{"compound": "AuCu/ZnS(110)", "method": "ML-r²SCAN with HSE06 band edges", "remark": "this method failed a lab check", "hole barrier [eV]": 1.63}